According to ML-r2SCAN+rVV10, F-43m InAs(110) on Fm-3m BaSe(100) (remark: this method failed a lab check) has a work of separation of 0.4 J/m². At the ML-r2SCAN+rVV10 level, fcc Pt (111) on top of tetragonal ThOS (001) (remark: this method failed a lab check) shows a work of separation of 1.9 J/m². At the ML-r2SCAN+rVV10 level, cubic BN (110) on top of hexagonal Sr (0001), coincidence cell 3 (remark: this method failed a lab check) shows a work of separation of 1.3 J/m². At the ML-r2SCAN+rVV10 level, the Nb₃S₄(10-10)/RbLaS₂(10-14) interface (remark: this method failed a lab check) shows a work of separation of 0.9 J/m². At the ML-r2SCAN+rVV10 level, hexagonal Ru (10$\bar{1}$1) on top of monoclinic LuTaO$_4$ (11$\bar{1}$) (remark: this method failed a lab check) shows a work of separation of 1.5 J/m². At the ML-r2SCAN+rVV10 level, β-Mg$_2$V$_2$O$_7$ (001) on top of cubic BaSnO$_3$ (100) (remark: this method failed a lab check) shows a work of separation of 1.4 J/m². At the ML-r2SCAN+rVV10 level, P63/mmc BaAgSb(11-20) on Cmcm La3TaO7(110), fit 3 (remark: this method failed a lab check) shows a work of separation of 0.9 J/m². At the ML-r2SCAN+rVV10 level, orthorhombic Pd$_2$B (101) on top of bcc Nb (100) (remark: this method failed a lab check) shows a work of separation of 4.1 J/m². According to ML-r2SCAN+rVV10, hexagonal Ti$_2$AlC (0001) on top of monoclinic GaTe (20$\bar{1}$) (remark: this method failed a lab check) has a work of separation of 2.1 J/m². According to ML-r2SCAN+rVV10, perovskite YScO$_3$ (001) on top of cubic ErNiSb (100) (remark: this method failed a lab check) has a work of separation of 1.7 J/m². At the ML-r2SCAN+rVV10 level, 1T-PdTe$_2$ (0001) on top of body-centered tetragonal In (101) (remark: this method failed a lab check) shows a work of separation of 0.9 J/m². At the ML-r2SCAN+rVV10 level, orthorhombic Zr$_2$Se (100) on top of rhombohedral Ni$_3$S$_2$ (21$\bar{3}$1) (remark: this method failed a lab check) shows a work of separation of 2.2 J/m². According to ML-r2SCAN+rVV10, tetragonal CuAlS$_2$ (101) on top of cubic Si (110), coincidence cell 2 (remark: this method failed a lab check) has a work of separation of 1.4 J/m². At the ML-r2SCAN+rVV10 level, rhombohedral Bi$_2$Te$_3$ (0001) on top of tetragonal Cu$_2$HgSiTe$_4$ (001) (remark: this method failed a lab check) shows a work of separation of 0.4 J/m². At the ML-r2SCAN+rVV10 level, L12 CuAu$_3$ (111) on top of tetragonal FePt (101) (remark: this method failed a lab check) shows a work of separation of 3.2 J/m². According to ML-r2SCAN+rVV10, face-centered cubic Ag (111) on top of M'-GdTaO$_4$ (010), coincidence cell 2 (remark: this method failed a lab check) has a work of separation of 0.6 J/m².